# Machine-learning estimates for known or invented materials

We ran ML-r2SCAN+rVV10 with HSE06 band edges on MgO(100) on Sb2Te2Se(0001) and found that its valence-band edge of MgO above that of Sb2Te2Se is -1.67 eV. We ran ML-r2SCAN+rVV10 with HSE06 band edges on Pm-3m SrTiO3(110) on F-43m GaSb(110) and found that its valence-band edge of SrTiO3 above that of GaSb is -3.29 eV.